Machine-learning estimates, not calculations

{"compound": "h-BN", "system": "Sn-for-B substitution paired with a Co interstitial", "method": "ML-estimated HSE06 hybrid DFT", "remark": "shallow levels aren't counted", "(1-/2-) double acceptor level above the valence band [eV]": 5.43}
{"compound": "rutile SnO₂", "space_group": "P4₂/mnm", "system": "Zn-for-Sn substitution paired with a Cu interstitial", "method": "ML-predicted HSE06 hybrid DFT", "remark": "shallow levels aren't counted", "(1+/0) donor level above the valence band [eV]": 1.22}
{"compound": "4H-SiC", "system": "Br-for-C substitution paired with a Pt-for-C substitution", "method": "ML-predicted HSE06 hybrid DFT", "remark": "shallow levels aren't counted", "(4+/3+) transition level above the valence band [eV]": 0.31}
{"compound": "alpha-quartz SiO2", "space_group": "P3221", "system": "Be on Si's site next to Fe on Si's site", "method": "ML-HSE06 hybrid DFT", "remark": "shallow levels aren't counted", "(1+/0) donor level above the valence band [eV]": 0.71}
{"compound": "zinc blende CdTe", "system": "Br-for-Te substitution paired with a Ga-for-Cd substitution", "method": "surrogate HSE06 hybrid DFT", "remark": "shallow levels aren't counted", "(2+/0) transition level above the valence band [eV]": 1.37}
{"compound": "2H-WSe₂", "system": "Br-for-Se substitution paired with a Ge-for-W substitution", "method": "ML-HSE06 hybrid DFT", "remark": "shallow levels aren't counted", "(0/1-) acceptor level above the valence band [eV]": 0.28}
{"compound": "cubic In₂O₃", "system": "C-for-O substitution paired with a Sc-for-In substitution", "method": "ML-estimated HSE06 hybrid DFT", "remark": "shallow levels aren't counted", "(6+/4+) transition level above the valence band [eV]": 1.49}
{"compound": "rutile TiO2", "space_group": "P42/mnm", "system": "Al on Ti's site next to Ge on Ti's site", "method": "surrogate HSE06 hybrid DFT", "remark": "shallow levels aren't counted", "(1+/1-) transition level above the valence band [eV]": 0.37}
{"compound": "InGaZnO4", "space_group": "P2/m", "system": "S on O's site next to W on Zn's site, an ordered alloy", "method": "ML-HSE06 hybrid DFT", "remark": "shallow levels aren't counted", "(2+/1+) double donor level above the valence band [eV]": 2.59}
{"compound": "corundum (Al₂O₃)", "system": "O vacancy paired with a Li interstitial", "method": "ML-HSE06 hybrid DFT", "remark": "shallow levels aren't counted", "(1-/3-) transition level above the valence band [eV]": 8.09}
{"compound": "α-CaF₂", "system": "Zr-for-Ca substitution paired with a N interstitial", "method": "estimated HSE06 hybrid DFT", "remark": "shallow levels aren't counted", "(1+/0) donor level above the valence band [eV]": 7.35}
{"compound": "zircon-type ZrSiO₄", "system": "Ge-for-Si substitution paired with a Li-for-Si substitution", "method": "estimated HSE06 hybrid DFT", "remark": "shallow levels aren't counted", "(1-/3-) transition level above the valence band [eV]": 2.35}
{"compound": "bixbyite Sc₂O₃", "system": "B-for-Sc substitution paired with a F-for-O substitution", "method": "ML-estimated HSE06 hybrid DFT", "remark": "shallow levels aren't counted", "(2+/1+) double donor level above the valence band [eV]": 0.48}
{"compound": "diamond cubic Si", "space_group": "Fd-3m", "system": "Ag on Si's site next to Sb on Si's site", "method": "surrogate HSE06 hybrid DFT", "remark": "shallow levels aren't counted", "(0/1-) acceptor level above the valence band [eV]": 0.79}
{"compound": "zinc blende Si₀.₅Ge₀.₅", "space_group": "F4̄3m", "system": "Sn-for-Ge substitution paired with a Ge vacancy, an ordered alloy", "method": "ML-HSE06 hybrid DFT", "remark": "shallow levels aren't counted", "(0/1-) acceptor level above the valence band [eV]": 0.54}
{"compound": "zinc blende GaAs", "system": "Ba-for-Ga substitution paired with a Si-for-As substitution", "method": "ML-estimated HSE06 hybrid DFT", "remark": "shallow levels aren't counted", "(0/1-) acceptor level above the valence band [eV]": 0.64}
{"compound": "zinc blende GaP", "space_group": "F4̄3m", "system": "Re-for-Ga substitution paired with an Y-for-Ga substitution", "method": "surrogate HSE06 hybrid DFT", "remark": "shallow levels aren't counted", "(0/1-) acceptor level above the valence band [eV]": 1.92}
{"compound": "cubic C", "space_group": "Fd3̄m", "system": "K at a substitutional site paired with N at a substitutional site", "method": "estimated HSE06 hybrid DFT", "remark": "shallow levels aren't counted", "(1-/2-) double acceptor level above the valence band [eV]": 3.23}
{"compound": "wurtzite ZnO", "space_group": "P6₃mc", "system": "Be-for-Zn substitution paired with a Sn-for-Zn substitution", "method": "ML-predicted HSE06 hybrid DFT", "remark": "shallow levels aren't counted", "(1+/0) donor level above the valence band [eV]": 2.51}
{"compound": "beta-Si3N4", "space_group": "P63/m", "system": "In on Si's site next to Nb on Si's site", "method": "ML-estimated HSE06 hybrid DFT", "remark": "shallow levels aren't counted", "(1+/0) donor level above the valence band [eV]": 0.02}
{"compound": "B1 MgO", "system": "S-for-O substitution paired with a Zn-for-Mg substitution", "method": "ML-predicted HSE06 hybrid DFT", "remark": "shallow levels aren't counted", "(1+/0) donor level above the valence band [eV]": 1.16}
{"compound": "wurtzite AlN", "space_group": "P63mc", "system": "Ag on Al's site next to C on N's site", "method": "surrogate HSE06 hybrid DFT", "remark": "shallow levels aren't counted", "(2+/1-) transition level above the valence band [eV]": 1.57}
{"compound": "ZnTe", "space_group": "F-43m", "system": "C on Zn's site next to Re on Zn's site", "method": "ML-HSE06 hybrid DFT", "remark": "shallow levels aren't counted", "(1+/0) donor level above the valence band [eV]": 1.16}
{"compound": "α-quartz GeO₂", "space_group": "P3₁21", "system": "Hf-for-Ge substitution paired with a Mg-for-Ge substitution", "method": "ML-HSE06 hybrid DFT", "remark": "shallow levels aren't counted", "(1-/2-) double acceptor level above the valence band [eV]": 3.2}
{"compound": "molybdenite (MoS₂)", "space_group": "P6₃/mmc", "system": "Cu-for-Mo substitution paired with a H interstitial", "method": "ML-HSE06 hybrid DFT", "remark": "shallow levels aren't counted", "(1-/2-) double acceptor level above the valence band [eV]": 0.94}
{"compound": "β-Ga₂O₃", "system": "Sr-for-Ga substitution paired with a Na interstitial", "method": "ML-estimated HSE06 hybrid DFT", "remark": "shallow levels aren't counted", "(1+/0) donor level above the valence band [eV]": 0.6}
{"compound": "monoclinic HfO₂", "system": "Cu-for-Hf substitution paired with a F interstitial", "method": "surrogate HSE06 hybrid DFT", "remark": "shallow levels aren't counted", "(1-/2-) double acceptor level above the valence band [eV]": 1.65}
{"compound": "zinc blende InP", "space_group": "F4̄3m", "system": "W-for-In substitution paired with a F interstitial", "method": "estimated HSE06 hybrid DFT", "remark": "shallow levels aren't counted", "(2+/1+) double donor level above the valence band [eV]": 0.69}
{"compound": "cubic Y₂O₃", "system": "F interstitial paired with a N interstitial", "method": "ML-estimated HSE06 hybrid DFT", "remark": "shallow levels aren't counted", "(1+/0) donor level above the valence band [eV]": 2.08}
{"compound": "wurtzite GaN", "system": "Li-for-Ga substitution paired with a Sn-for-Ga substitution", "method": "estimated HSE06 hybrid DFT", "remark": "shallow levels aren't counted", "(0/1-) acceptor level above the valence band [eV]": 0.79}
{"compound": "hexagonal La2O3", "space_group": "P-3m1", "system": "C on O's site next to Sr on La's site", "method": "surrogate HSE06 hybrid DFT", "remark": "shallow levels aren't counted", "(0/1-) acceptor level above the valence band [eV]": 3.22}
{"compound": "tetragonal HfSiO₄", "space_group": "I4₁/amd", "system": "Mg-for-Si substitution paired with an O antisite on the Hf site", "method": "ML-predicted HSE06 hybrid DFT", "remark": "shallow levels aren't counted", "(3+/2+) triple donor level above the valence band [eV]": 0.01}